Surrogate-model predictions

{"compound": "CuAu-type InGaAs₂", "system": "pair made of substitutional P on the Ga site and substitutional Ba on the Ga site, an ordered alloy", "method": "estimated HSE06", "binding energy (positive if they attract) (Fermi level at the conduction band's bottom) [eV]": 0.68}
{"compound": "monoclinic ZrO₂", "space_group": "No. 14", "system": "pair made of substitutional Y on the Zr site and substitutional S on the O site", "method": "ML-estimated HSE06", "binding energy (positive if they attract) (S_O(+6) + Y_Zr(+1) → S_O–Y_Zr(+7)) [eV]": 1.12}
{"compound": "Si-I", "system": "pair made of a Si interstitial and an interstitial Cu atom", "method": "ML-HSE06", "remark": "shallow levels aren't counted", "transition level above valence band (0/-1) [eV]": 0.95}
{"compound": "monoclinic HfO₂", "space_group": "No. 14", "system": "pair made of substitutional B on the Hf site and substitutional As on the O site", "method": "ML-estimated HSE06", "binding energy (positive if they attract) (Fermi level at mid-gap) [eV]": 1.85}
{"compound": "c-In₂O₃", "system": "pair made of a missing O atom and substitutional Zn on the In site", "method": "ML-HSE06", "binding energy (positive if they attract) (Zn_In(-1) + v_O(+2) → Zn_In–v_O(+1)) [eV]": 1.44}
{"compound": "hexagonal La₂O₃", "system": "Scᵢ diffusion, triply positive", "method": "surrogate r2SCAN", "migration barrier [eV]": 1.36}
{"compound": "B3 AlAs", "system": "pair made of an interstitial H atom and substitutional Ge on the Al site", "method": "surrogate HSE06", "binding energy (positive if they attract) (Ge_Al(+1) + H_i(+1) → Ge_Al–H_i(+2)) [eV]": -0.39}
{"compound": "HfSiO4", "space_group": "I41/amd", "system": "Al on Si's site next to interstitial Mn", "method": "surrogate HSE06", "binding energy (positive if they attract) (Al_Si(-1) + Mn_i(0) → Al_Si–Mn_i(-1)) [eV]": 0.2}